* Cr1 Fe3 P3 Pd2 in #62, (100) surface plane: ML-r2SCAN work function Φ 4.5 eV